formula; space group; functional; electron effective mass [electron masses]
RbYSe4 (rubidium yttrium selenide); P4/nbm; ML-r²SCAN+rVV10; 0.52
Ge7 K5 Se24 Tl21; F-43m; ML-r²SCAN+rVV10; 0.68
ZnBiH4C4O5; R-3m; ML-r2SCAN meta-GGA; 2.55
Al5 As3 S2 Se1; Pmc21; ML-r²SCAN+rVV10; 0.39
Sr3Si6O9N4; P3; ML-r2SCAN meta-GGA; 0.48
Sr2Zn2AgP3; P1; ML-r2SCAN meta-GGA; 0.37
Cr(SSe4)2; P1; ML-r²SCAN+U; 1.77
Sr3ZnW2O9; C2; ML-r²SCAN+U; 1.90
C14H12N2O3; Cc; ML-r²SCAN+rVV10; 7.5
CsCl11 (cesium chloride); P-1; ML-r²SCAN+rVV10; 2.35
RbTlPb2I6; R3; ML-r²SCAN+rVV10; 0.63
Ra4YCo3O12 (radium yttrium cobalt oxide); Pc; ML-r²SCAN+U; 18.1
Cs4 Ni1 P3 Pd1 Sb1; Imm2; ML-r2SCAN meta-GGA; 1.28
Sr3AsN; Pm-3m; ML-r2SCAN meta-GGA; 0.30
Ge1 Li3 Na1 O4; P3; ML-r2SCAN meta-GGA; 0.52
B1 F6 Ga1 Rh1; P3m1; ML-r2SCAN meta-GGA; 7.7
F1 O3 Sb1 Zn1; Cm; ML-r²SCAN+rVV10; 0.31
AgCrF5; C2/c; ML-r2SCAN meta-GGA; 3.3
CsYHgSe3; Cmcm; ML-r²SCAN+rVV10; 0.28
Bi1 Ca4 N1 Te1; Cmcm; ML-r²SCAN+rVV10; 0.33
Al1 Lu4 N1 O8 Si1; P21/c; ML-r2SCAN meta-GGA; 0.50
Br20 I2 K2 La4 Sr2 Ti1; C2/m; ML-r²SCAN+rVV10; 18.3
Sc4CoBi8B3O24; Fm-3m; ML-r²SCAN+U; 3.0
C1 O4 Ti1; Imma; ML-r²SCAN+rVV10; 2.38
KBe2Cl6 (potassium beryllium chloride); C2; ML-r²SCAN+U+rVV10; 12.8
HgH4TeO6; Pna21; ML-r²SCAN+rVV10; 0.48
NiZn2F6 (nickel zinc fluoride); P42/mnm; ML-r2SCAN meta-GGA; 0.51
LiNi2GaO4 (lithium nickel gallium oxide); Cmmm; ML-r²SCAN+U; 0.42
PdS2F14; P-31m; ML-r²SCAN+rVV10; 23.3
Mg1 O10 Si2 Sr3 Zr1; R-3m; ML-r2SCAN meta-GGA; 1.25
F1 Mn1 P1 Ra1; P4/nmm; ML-r2SCAN meta-GGA; 2.43
Pb4P6N12S; I-43m; ML-r2SCAN meta-GGA; 0.72